Output of a DFT surrogate for possibly hypothetical materials:

crystal & functional & remark & real part of the refractive index at 633 nm \\
\hline
(SnO$_2$)$_{0.523}$(WO$_3$)$_{0.341}$(Ga$_2$O$_3$)$_{0.136}$ glass & ML-r2SCAN with HSE06's shift & a learned potential made the glass; this method failed a lab check & 1.970 \\
Si$_{0.51}$Sn$_{0.49}$O$_{1.333}$N$_{0.444}$ glass & ML-r2SCAN with HSE06's shift & a learned potential made the glass; this method failed a lab check & 1.985 \\
(SnO$_2$)$_{0.667}$(Ga$_2$O$_3$)$_{0.111}$(MgO)$_{0.156}$(ZnO)$_{0.067}$ glass & ML-r2SCAN with HSE06's shift & a learned potential made the glass; this method failed a lab check & 2.003 \\
Al$_{0.62}$Ta$_{0.38}$O$_{0.77}$N$_{0.74}$ glass & ML-r2SCAN with HSE06's shift & a learned potential made the glass; this method failed a lab check & 2.183 \\
Si$_{0.84}$Mg$_{0.16}$O$_{1.479}$N$_{0.241}$ glass & ML-r2SCAN with HSE06's shift & a learned potential made the glass; this method failed a lab check & 1.580 \\
(Nb$_2$O$_5$)$_{0.617}$(SiO$_2$)$_{0.333}$(Al$_2$O$_3$)$_{0.05}$ glass & ML-r2SCAN with HSE06's shift & a learned potential made the glass; this method failed a lab check & 1.974 \\
amorphous Nb42Te31Zn27 oxide & ML-r2SCAN with HSE06's shift & a learned potential made the glass; this method failed a lab check & 2.137 \\
(SnO$_2$)$_{0.78}$(TiO$_2$)$_{0.22}$ glass & ML-r2SCAN with HSE06's shift & a learned potential made the glass; this method failed a lab check & 2.113 \\
Zn$_{32}$Si$_{57}$O$_{11}$ glass (ρ = 2.463 g/cm³) & ML-r2SCAN with HSE06's shift & a learned potential made the glass; this method failed a lab check & 3.57 \\
amorphous Hf44Al38Nb18 oxide & ML-r2SCAN with HSE06's shift & a learned potential made the glass; this method failed a lab check & 2.005 \\
amorphous Hf82La12Cu6 oxide & ML-r2SCAN with HSE06's shift & a learned potential made the glass; this method failed a lab check & 2.088 \\
amorphous Al48B48Zr4 oxide & ML-r2SCAN with HSE06's shift & a learned potential made the glass; this method failed a lab check & 1.614 \\
amorphous Ti72Se28 oxide & ML-r2SCAN with HSE06's shift & a learned potential made the glass; this method failed a lab check & 2.251 \\
(SiO$_2$)$_{0.436}$(Al$_2$O$_3$)$_{0.154}$(MgO)$_{0.282}$(B$_2$O$_3$)$_{0.128}$ glass & ML-r2SCAN with HSE06's shift & a learned potential made the glass; this method failed a lab check & 1.555 \\
(Y$_2$O$_3$)$_{0.243}$(SnO$_2$)$_{0.333}$(In$_2$O$_3$)$_{0.146}$(GeO$_2$)$_{0.278}$ glass & ML-r2SCAN with HSE06's shift & a learned potential made the glass; this method failed a lab check & 1.984 \\
amorphous Si51Ga42Ge7 oxide & ML-r2SCAN with HSE06's shift & a learned potential made the glass; this method failed a lab check & 1.609 \\
Al$_{0.78}$Ca$_{0.22}$O$_{0.556}$N$_{0.556}$ glass & ML-r2SCAN with HSE06's shift & a learned potential made the glass; this method failed a lab check & 1.914 \\
Si$_{0.61}$B$_{0.18}$Y$_{0.14}$Ti$_{0.07}$O$_{0.92}$N$_{0.613}$ glass & ML-r2SCAN with HSE06's shift & a learned potential made the glass; this method failed a lab check & 1.844 \\
(TeO$_2$)$_{0.88}$(SnO$_2$)$_{0.12}$ glass & ML-r2SCAN with HSE06's shift & a learned potential made the glass; this method failed a lab check & 2.158 \\
amorphous Ge37Nb21Te21Ti21 oxide & ML-r2SCAN with HSE06's shift & a learned potential made the glass; this method failed a lab check & 2.019 \\
Si$_{0.77}$Al$_{0.2}$B$_{0.03}$O$_{0.828}$N$_{0.705}$ glass & ML-r2SCAN with HSE06's shift & a learned potential made the glass; this method failed a lab check & 1.766 \\
amorphous Ni80Sr20 oxynitride with 42% N & ML-r2SCAN with HSE06's shift & a learned potential made the glass; this method failed a lab check & 2.136 \\
(SiO$_2$)$_{0.52}$(CaO)$_{0.28}$(ZrO$_2$)$_{0.2}$ glass & ML-r2SCAN with HSE06's shift & a learned potential made the glass; this method failed a lab check & 1.705 \\
(SiO$_2$)$_{0.824}$(Bi$_2$O$_3$)$_{0.176}$ glass & ML-r2SCAN with HSE06's shift & a learned potential made the glass; this method failed a lab check & 1.745 \\
(SnO$_2$)$_{0.923}$(ZnO)$_{0.051}$(Al$_2$O$_3$)$_{0.026}$ glass & ML-r2SCAN with HSE06's shift & a learned potential made the glass; this method failed a lab check & 2.071 \\
amorphous Zr72Hf15Si8Nb5 oxide & ML-r2SCAN with HSE06's shift & a learned potential made the glass; this method failed a lab check & 2.141 \\
(SiO$_2$)$_{0.591}$(HfO$_2$)$_{0.333}$(Al$_2$O$_3$)$_{0.075}$ glass & ML-r2SCAN with HSE06's shift & a learned potential made the glass; this method failed a lab check & 1.669 \\
(In$_2$O$_3$)$_{0.697}$(Al$_2$O$_3$)$_{0.138}$(SnO$_2$)$_{0.165}$ glass & ML-r2SCAN with HSE06's shift & a learned potential made the glass; this method failed a lab check & 2.064 \\
(HfO$_2$)$_{0.506}$(Ta$_2$O$_5$)$_{0.176}$(ZrO$_2$)$_{0.318}$ glass & ML-r2SCAN with HSE06's shift & a learned potential made the glass; this method failed a lab check & 2.135 \\
(MgO)$_{0.65}$(K$_2$O)$_{0.255}$(SnO$_2$)$_{0.076}$(Al$_2$O$_3$)$_{0.019}$ glass & ML-r2SCAN with HSE06's shift & a learned potential made the glass; this method failed a lab check & 1.709 \\
(SiO$_2$)$_{0.758}$(In$_2$O$_3$)$_{0.242}$ glass & ML-r2SCAN with HSE06's shift & a learned potential made the glass; this method failed a lab check & 1.689 \\
amorphous Si43B42P9Al6 oxide & ML-r2SCAN with HSE06's shift & a learned potential made the glass; this method failed a lab check & 1.467 \\